{"compound": "Ca2Bi10O17", "space_group": "P1", "method": "ML-r2SCAN+rVV10", "second-order elastic constant C11 [GPa]": 77}
{"compound": "LaNiSi2", "space_group": "Cmcm", "method": "ML-r2SCAN", "product of resistivity and electron mean free path along the most favourable axis [×10⁻¹⁶ Ω m²]": 12.4}
{"compound": "Zr(GeO3)2", "space_group": "P21/c", "method": "ML-r2SCAN", "total intensity of the IR-active modes [km/mol]": 8872}
{"compound": "LiYbCu2P2", "space_group": "P-3m1", "method": "ML-r2SCAN", "Debye-averaged speed of sound [km/s]": 3.20}
{"compound": "La4Ga11CoGe2Au6", "space_group": "Amm2", "method": "ML-r2SCAN", "opaque-surface solar absorptance α_sol [%]": 40.0}
{"compound": "CaBi6O4(VO4)4", "space_group": "P-1", "method": "ML-r2SCAN", "universal anisotropy": 0.82}
{"compound": "Ta3AlSi5", "space_group": "C2", "method": "ML-r2SCAN", "reflectance at the dip [%]": 44.3}
{"compound": "ordered Sn1.5Si0.5Sb", "space_group": "I4/mmm", "method": "ML-r2SCAN", "minimum plasma energy ħω_p [eV]": 6.86}
{"compound": "ZrCuGa", "space_group": "Imm2", "method": "ML-r2SCAN", "real part of the dielectric constant at a wavelength of 633 nm": 0.8}
{"compound": "I4/mmm Ba2ZnN2(110) on Fd-3m Si(111)", "method": "ML-r2SCAN+rVV10 with HSE06 band edges", "CBO (Ba2ZnN2 relative to Si) [eV]": -0.45}
{"compound": "ZrGa2Mg", "space_group": "P4/mmm", "method": "ML-r2SCAN", "ρλ [×10⁻¹⁶ Ω m²]": 14.2}
{"compound": "CaMg3F8", "space_group": "Cm", "method": "ML-r2SCAN", "Fröhlich coupling constant α for electrons": 4.5}
{"compound": "C8H14NiN4O6", "space_group": "P21", "method": "ML-r2SCAN+rVV10", "m_h* (DOS) [mₑ]": 9.6}
{"compound": "Nb2SnS10", "space_group": "P21212", "method": "ML-r2SCAN+rVV10 shifted to the HSE06 gap", "direct absorption onset at α = 10 μm⁻¹ [eV]": 2.38}
{"compound": "Cs2VBr4Cl2", "space_group": "Fmmm", "method": "ML-r2SCAN+U+rVV10 shifted to the HSE06 gap", "direct absorption onset at α = 10 μm⁻¹ [eV]": 2.38}
{"compound": "C15H12N4O2", "space_group": "P-1", "method": "ML-r2SCAN+rVV10", "electron DOS effective mass [mₑ]": 7.4}
{"compound": "SrIn2As2O7", "space_group": "P21", "method": "ML-r2SCAN", "F_vib including zero-point energy at 298 K [meV/atom]": 20}
{"compound": "Ba2PdIn7", "space_group": "P-4m2", "method": "ML-r2SCAN+rVV10", "E_coh [eV per atom]": 3.24}
{"compound": "RbCaGaSbAs", "space_group": "Cmc21", "system": "(010) surface", "method": "ML-r2SCAN+rVV10", "energy of filled surface states above the top of the valence band [eV]": 0.124}
{"compound": "HgIn4P4S", "space_group": "R3m", "method": "ML-r2SCAN+rVV10", "heat capacity per unit mass at constant volume and 298 K [J g⁻¹ K⁻¹]": 0.276}
{"compound": "K3MnF7", "space_group": "P4/mbm", "method": "ML-HSE06", "site magnetic moment (max.) [μ_B]": 2.50}
{"compound": "Ta3V3Ge2", "space_group": "Pm-3n", "method": "ML-r2SCAN", "largest frequency gap in the phonon band structure [1/cm]": 5}
{"compound": "MgCrCoSe2S2", "space_group": "C2/m", "method": "ML-r2SCAN", "characteristic Debye temperature Θ [K]": 350}
{"compound": "Sr2CoF6", "space_group": "Cmce", "method": "ML-r2SCAN", "F_vib including zero-point energy at 100 K [meV/atom]": 40.7}